Estimated by a model fitted to DFT

| Crystal | Theory | Remark | Separation work [J/m2] |
|---|---|---|---|
| Cu (110) on KTbS$_2$ (10$\bar{1}$4) | surrogate r²SCAN+rVV10 | this method failed a lab check: work of separation | 1.23 |